According to ML-r²SCAN+rVV10 with HSE06 band edges, SnO2-terminated BaSnO3(001) with a Fe(110) overlayer has a Schottky barrier height for electrons of -0.39 eV.
According to ML-r²SCAN+rVV10 with HSE06 band edges, Tl(0001) on Sr-ended SrZrO3(101) (orthorhombic perovskite structure) has a Schottky barrier height for electrons of 2.11 eV.
According to ML-r²SCAN+rVV10 with HSE06 band edges, LiAlO2(100) with a Pt(001) overlayer has a Schottky barrier height for electrons of 3.06 eV.
At the ML-r²SCAN+rVV10 with HSE06 band edges level, CaO(001) with a Cd(0001) overlayer shows a Schottky barrier height for electrons of 2.73 eV.
According to ML-r²SCAN+rVV10 with HSE06 band edges, AlF3(01−12) with a Cu(001) overlayer has a Schottky barrier height for electrons of 1.95 eV.
According to ML-r²SCAN+rVV10 with HSE06 band edges, NaF(001) with a Pb(001) overlayer has a Schottky barrier height for electrons of 4.11 eV.
According to ML-r²SCAN+rVV10 with HSE06 band edges, Li2SiO3(100) with a Pt(001) overlayer has a Schottky barrier height for electrons of 3.98 eV.
At the ML-r²SCAN+rVV10 with HSE06 band edges level, ZnAl2O4(001) with a Pb(111) overlayer shows a Schottky barrier height for electrons of 2.32 eV.
At the ML-r²SCAN+rVV10 with HSE06 band edges level, GaPO4(01−12) with a Cu(111) overlayer shows a Schottky barrier height for electrons of 2.51 eV.
According to ML-r²SCAN+rVV10 with HSE06 band edges, NaF(001) with an Al(001) overlayer has a Schottky barrier height for electrons of 2.99 eV.
At the ML-r²SCAN+rVV10 with HSE06 band edges level, LiCl(001) with an Ir(001) overlayer shows a Schottky barrier height for electrons of 4.23 eV.
According to ML-r²SCAN+rVV10 with HSE06 band edges, LiTaO3(10−10) with a Pb(111) overlayer has a Schottky barrier height for electrons of 1.11 eV.